Surrogate-model predictions

- tetragonal FePt(101)/NaCl-type InTe(100) junction: ML-estimated r²SCAN+rVV10 interface separation energy 1.41 J/m^2
- tetragonal HfSiS(001)/anti-ThCr2Si2-type La2BiO2(103) junction: ML-estimated r²SCAN+rVV10 interface separation energy 0.76 J/m^2
- monoclinic Pt3Si(11-1)/cubic RhSi(111) junction: ML-estimated r²SCAN+rVV10 interface separation energy 3.6 J/m^2
- P6222 NbGe2(0001) on Im-3m V(111): ML-estimated r²SCAN+rVV10 interface separation energy 4.24 J/m^2
- I4/mmm K2UO4(001) on P4/nmm BiOI(001): ML-estimated r²SCAN+rVV10 interface separation energy 0.22 J/m^2
- face-centered cubic Pb(100)/hexagonal PdTe(10-10) junction: ML-estimated r²SCAN+rVV10 interface separation energy 0.88 J/m^2
- cubic LaPd3(100)/cubic HfW2(110) junction: ML-estimated r²SCAN+rVV10 interface separation energy 4.69 J/m^2
- tetragonal Pt2Si(112)/tetragonal Bi2O2Se(103) junction: ML-estimated r²SCAN+rVV10 (remark: this method failed a lab check: work of separation) interface separation energy 1.21 J/m^2